Values estimated by a neural network (not calculations):

GaHoO₃ on GaN by ML-r²SCAN with hybrid band edges (remark: a learned potential made the glass; this method failed a lab check; 4f levels left out) => conduction band discontinuity (GaHoO₃ relative to GaN) 0.96 eV